Y2ThSc2O8 (C2221) | ML-r2SCAN, quasi-harmonic to first order | r²SCAN orientation-averaged coefficient of linear thermal expansion at room temperature: 8.4 ppm/°C
DyPtSb (F-43m), Pb on Sb's site | ML-DD-RSH-CAM (remark: further charges may be stable; 4f levels left out) | (0/+1) thermodynamic transition level above the valence band edge: 0.01 eV
CuBe3 (P-4m2) | ML-r²SCAN | predicted energy gap: 0.00 eV
YMn4Ga3 (R-3m) | ML-r²SCAN | predicted energy gap: 0.00 eV
SrTa3CuC3O14 (P21) | ML-r²SCAN | hole effective mass: 23.7 mₑ
LaPdSi (P213) | ML-r²SCAN | intrinsic resistivity at 300 K: 129 μΩ·cm
SrZrSiO5 (C2/c) | ML-HSE | optical permittivity ε_opt: 3.26
La3Y2NbSn2O2 (I4/mmm) | ML-r²SCAN | predicted energy gap: 0.00 eV